Compound & Symmetry & Functional & Result \\
\hline
Lu2In3Pd5 & Cmc21 & ML-r²SCAN & ρ(300 K) 40.9 micro-ohm cm \\
tetragonal C$_3$Mo$_5$Zr$_3$ & P4/mmm & ML-r²SCAN & B$_0$ 232 GPa \\